# A fitted model's guesses for materials that may not exist

[ML-r2SCAN meta-GGA] Zr3N in P6322: cohesive energy including spin-orbit coupling = 6.41 eV/atom